Cd2TeS (P3m1), interstitial H / ML-DD-RSH-CAM (remark: further charges may be stable) / charge-state transition level (0/+) referenced to the VBM: 1.26 eV
rhombohedral TlPaS₃ (No. 148), Tl-site vanadium / ML-hybrid DFT (HSE06) (remark: further charges may be stable) / charge-state transition level (0/+) referenced to the VBM: 1.35 eV
rhombohedral HgAl₄Sb₄Se (No. 160), Se_Sb / ML-r2SCAN+rVV10 with HSE06 band edges (remark: further charges may be stable) / charge-state transition level (0/+) referenced to the VBM: 1.22 eV
cubic SrY₂O₄ (strontium yttrium oxide) (No. 227), F_O / ML-r2SCAN with HSE06 band edges (remark: further charges may be stable) / charge-state transition level (0/+) referenced to the VBM: 5.09 eV
Zn3Sb2P4 (P-1), interstitial Sb / ML-r2SCAN+rVV10 with HSE06 band edges (remark: further charges may be stable) / charge-state transition level (0/+) referenced to the VBM: 0.57 eV
AgCd2TlS4 (I-42m), Cd on Ag's site / ML-hybrid DFT (HSE06) (remark: further charges may be stable) / charge-state transition level (0/+) referenced to the VBM: 1.21 eV
rhombohedral CuAlP₂S₆ (No. 146), F_S / ML-hybrid DFT (HSE06) (remark: further charges may be stable) / charge-state transition level (0/+) referenced to the VBM: 1.11 eV
Ti3WN6 (Ia-3), N vacancy / ML-hybrid DFT (HSE06) (remark: further charges may be stable) / charge-state transition level (0/+) referenced to the VBM: 1.42 eV
rhombohedral SrNiF₆ (No. 166), La_Sr / ML-hybrid DFT (HSE06) (remark: further charges may be stable) / charge-state transition level (0/+) referenced to the VBM: 2.28 eV
monoclinic Cu₂InGaTe₂Se₂ (No. 5), Rh_Cu / ML-r2SCAN+rVV10 with HSE06 band edges (remark: further charges may be stable) / charge-state transition level (0/+) referenced to the VBM: 0.35 eV
monoclinic Na₄Pt₃TiO₈ (No. 12), F_O / ML-hybrid DFT (HSE06) (remark: further charges may be stable) / charge-state transition level (0/+) referenced to the VBM: 1.14 eV
CuGa2AsSe2 (I-4m2), Mg on Cu's site / ML-hybrid DFT (HSE06) (remark: further charges may be stable) / charge-state transition level (0/+) referenced to the VBM: 0.88 eV